Estimates, from a fitted model

Each compound, then its ML-estimated shear modulus [GPa]
Ba3Te2O7 = 21.9
Ba0.92Ni4Sb6.6Ge5.4 = 47.9
RbTi18Si3B12N6 = 152
Mg2Si0.79Sn0.2Sb0.0085As0.0015 = 44.3
Co2Cu = 67
Dy2Sr0.9Ba0.1Al2O7 = 110
Ca3K4F10 = 24.3
Cu6In5 = 35.1